formula & symmetry & functional & remark & result \\
\hline
SrLaAgO3 & P21/m & ML-r2SCAN+rVV10 shifted to the HSE06 gap & - & ideal solar cell efficiency for a 0.5 μm thick absorber with direct absorption only 0.2 % \\
LuO$_4$Tm & #10 & ML-r2SCAN+rVV10 & - & V/N 12.2 Å3/atom \\
Ga$_3$MnSr$_2$ & #194 & ML-r2SCAN & - & Fermi-level density of states 0.367 per eV per atom \\
GaPd$_5$ & #189 & ML-r2SCAN & - & v$_t$ 1.92 km s⁻¹ \\
PbIrO4 & P1 & ML-r2SCAN+U & - & absolute spin polarisation at the Fermi level 1.1 % \\
CsScMnCl3F3 & P-1 & ML-r2SCAN+U+rVV10 and HSE06 & - & I$_{IR}$ of the strongest band 668 km/mol \\
Ba$_4$Ga$_3$Ge$_5$ & #187 & ML-r2SCAN & - & V/N 28.0 Å3/atom \\
AgAl$_2$Ge$_2$ & #194 & ML-r2SCAN & - & unscreened plasma energy of the conduction electrons 4.93 eV \\
AuLa$_2$Ni & #38 & ML-r2SCAN & - & maximum plasma energy ħω_p 4.67 eV \\
PdSrO4 & C2/c & ML-r2SCAN+U & - & real refractive index (589 nm) 2.60 \\
orthorhombic PbO (100)/tetragonal CuInS$_2$ (101) & - & ML-r2SCAN+rVV10 & - & minimum interfacial distance 3.19 Å \\
ScIr2Bi & I4/mmm & ML-r2SCAN+rVV10 & - & cohesive energy (E$_{coh}$) 5.80 eV/atom \\
Cs4BaMn13O28 & P1 & ML-r2SCAN+U & - & magnetisation μ$_{0M}$ 0.052 T \\
CrHfN$_2$ & #141 & ML-r2SCAN & - & R(450 nm) 20.7 % \\
AlB$_2$Hf$_4$Zn & #187 & ML-r2SCAN & - & minimum unscreened plasma energy over polarizations 1.77 eV \\
rock salt-type TiC (001) with an Ag (111) overlayer & - & ML-r2SCAN+rVV10 & this method failed a lab check & Young's contact angle 70 degrees \\